Mn2CoGe (manganese cobalt germanide) (Imm2), (010) face
functional: ML-DFT-r2SCAN
work function: 4.37 eV

Cr(110) in contact with Mo5Si3(101) (W5Si3 structure)
functional: ML-r²SCAN+rVV10
remark: this method failed a lab check
work of separation: 4.34 J/m²

Ga0.5Zr0.2Mg0.15In0.15O1.52 glass
functional: ML-r²SCAN+rVV10
remark: a learned potential made the glass
formation energy: -2.46 eV/atom

Cu2MgSiTeSe3 (P21/c), Cu migration by the interstitial mechanism, charge: 1, path: the easiest
functional: ML-r²SCAN on a learned potential's paths
migration barrier: 0.18 eV

MgIr2 on an InAlP2(110) substrate
functional: ML-DFT-r2SCAN
interface energy: 0.39 J/m²

monoclinic K2SnBr6
functional: ML-r²SCAN+rVV10
electron effective mass: 0.67 m_e

P4_12_12 TeO2(101) on P-3m1 Hf2N2S(0001)
functional: ML-r²SCAN+rVV10 with HSE06 band edges
valence offset (film less substrate): -1.71 eV

body-centered cubic Mo, Hf in dilute solid solution
functional: ML-DFT-r2SCAN
heat of solution from its element: -0.46 eV

Si/In0.5Sc0.5O1.09N0.27 interface
functional: ML-r²SCAN with hybrid band edges
remark: a learned potential made the glass; this method failed a lab check
electron barrier: -0.32 eV

Ba3In2P4 (barium indium phosphide) (Pnnm), indium self-interstitial (In_{i})
functional: ML-r²SCAN+rVV10 with HSE06 band edges
remark: further charges may be stable
transition level above valence band (+1/0): 1.16 eV

amorphous Si20Sn39Te31Se10
functional: ML-r²SCAN+rVV10
remark: a learned potential made the glass
Young's modulus: 29.1 GPa

CaNi2B2 (calcium nickel boride) (C2/c), (001) face
functional: ML-DFT-r2SCAN
surface energy: 1.60 J/m2

Sr4GeN4 (C2/c), iridium substituting for germanium (Ir_{Ge})
functional: an ML model of the study of a defect (r²SCAN, against HSE06's band edges)
remark: further charges may be stable
defect's formation energy in mid-gap, under the growth that favours it: 1.22 eV

P6_3/mmc V2AlC(0001) on top of Pnma CaH2(100)
functional: ML-r²SCAN+rVV10
remark: this method failed a lab check
work of separation: 2.35 J/m²

Ca2ScAsO6 (P2_1/c)
functional: ML-DFT-r2SCAN
electronic permittivity by r2SCAN: 4.00

β-(Al0.125Ga0.875)2O3/β-(In0.25Ga0.75)2O3 heterojunction, (001) orientation, at the in-plane lattice constant of β-AlIn0.25Ga0.75O3
functional: an ML model of a dielectric-dependent hybrid+SOC
remark: this method failed a lab check
hole barrier from the first layer into the second: -0.15 eV

TiHfNb3Te2Se6 (P6_3/mmc)
functional: ML-DFT-PBEsol
bulk modulus: 80 GPa

YLuSbBr3Cl6 (Pmm2)
functional: ML-DFT-r2SCAN
electronic permittivity: 3.38

FeNi6As (iron nickel arsenide) (P4/mmm), (001) face
functional: ML-DFT-r2SCAN
work function: 4.70 eV

I4/mmm Ba2ZrS4(001) on top of Pm-3m NiAl(110)
functional: ML-r²SCAN+rVV10
remark: this method failed a lab check
work of separation: 0.97 J/m²

CoS2 (cobalt sulfide) (P6_3/mmc), (0001) face
functional: ML-RPBE
adsorption energy of H by RPBE: -0.11 eV

Al36IrC11N48 (P1)
functional: ML-DFT-r2SCAN
formation energy: -1.07 eV/atom

Fe-Co compound Fe7Co2 (P-3m1), (10-10) face
functional: ML-DFT-r2SCAN
surface energy: 2.79 J/m2

hafnium zirconium scandium oxynitride glass (Hf0.84Zr0.12Sc0.04O0.792N0.792)
functional: ML-DFT-r2SCAN
remark: a learned potential made the glass
static dielectric constant: 25.7